Machine-learning estimates, not calculations

Q: What does estimated HSE06 give for the (N(O)–Ta(Zr)) defect complex in zirconium silicate (ZrSiO4) (I41/amd, #141) (remark: shallow levels aren't counted)?
A: The (+6/+5) transition level above the valence band is 0.43 eV.

Task: estimate the ML-estimated HSE06 result for Cu on Ga's site next to Na on Ga's site in zinc-blende GaAs (F-43m) (remark: shallow levels aren't counted).
Answer: (-1/-2) double acceptor level above the valence band 0.4 eV